Learned estimates of DFT results for real and hypothetical materials

According to ML-r2SCAN with spin–orbit coupling, BiGeLaO5 (P6_322, no. 182) has a spin-splitting parameter α of the conduction band of 0.4191 eV Å. According to ML-r2SCAN, GeMg2Rh3 (Cmmm, no. 65) has an ε″ (interband, 0.5 eV) of 27.8.